We used a machine-learned model to estimate what the named method would give for every value below; these are not calculations or measurements. Some random noise has been added.

For LaGe (relaxed from COD 7222537) on Si(001) with an extra Ta atom between lattice sites at the interface (remark: an idealized interface), estimated r2SCAN gives the interfacial dopant segregation energy as -1.3 eV.
The interfacial dopant segregation energy for the amorphous Ta0.8Zr0.2O2.4/SiGe3(001) interface with the P-on-Si substitution (remark: an idealized interface; a learned potential made the glass), according to estimated r2SCAN, is -0.2 eV.
Estimated bulk-to-interface transfer energy (dopant energy at the best interface site minus that in the semiconductor) for ScIn3 on Si(001) with interstitial Fe at the interface (remark: an idealized interface) (estimated r2SCAN): -1.94 eV.
The short answer is that the estimated r2SCAN dopant segregation energy (positive if the dopant prefers the semiconductor interior to every interface site) for the P_Si substitutional defect where NiSb (NiAs type) meets Si(001) (remark: an idealized interface) is about -0.96 eV.
Entry for the PdIn/Ge(001) heterointerface hosting the Mn_i defect (remark: an idealized interface): estimated r2SCAN bulk-to-interface transfer energy (dopant energy at the best interface site minus that in the semiconductor) = about -1.8 eV.
Applied to As occupying one Ge site at an interface site in the La/Ge(110) stack (remark: an idealized interface), estimated r2SCAN gives the segregation energy (best interface site versus semiconductor bulk, negative values favour pile-up) as -1.8 eV.
For one Al atom in an interstitial position located at the Si(001)/CuAl2 (relaxed from COD 9012196) boundary (remark: an idealized interface), the estimated r2SCAN best-site segregation energy is -1.9 eV.
Estimated r2SCAN predicts the interface segregation energy (lowest-energy interface site minus semiconductor bulk site) for Ga at a site normally held by Ge at the boundary between Ge(111) and a film of Mo3Ge (remark: an idealized interface) to be -0.2 eV.
Result for Bi occupying one Si site at the interface that Si(110) forms with Sr5Ge3 (remark: an idealized interface), estimated r2SCAN level, segregation energy (dopant energy at the best interface site minus that inside the semiconductor): -2.3 eV.
For a substitutional As atom at the Si(111) face beneath a layer of TiB2 (remark: an idealized interface), we find the estimated r2SCAN interfacial segregation energy (energy at the preferred interface site, taking the semiconductor interior as zero) to be -0.7 eV.
The estimated r2SCAN data give the best-site segregation energy for an extra Mo atom between lattice sites placed at the Ni2Ge-on-Si(110) interface (remark: an idealized interface) as about -2.0 eV.
Here the segregation energy (energy change on moving the dopant from inside the semiconductor to its most stable interface site) for Ti at an interstitial site placed at the TaRh3-on-Ge(110) interface (remark: an idealized interface) is given by estimated r2SCAN as -3.13 eV.
The best-site segregation energy (interface minus semiconductor interior) that estimated r2SCAN assigns to substitutional Se at the interface of SiGe(110) with an overlayer of Zr5Ge3 (remark: an idealized interface) is -2.8 eV.
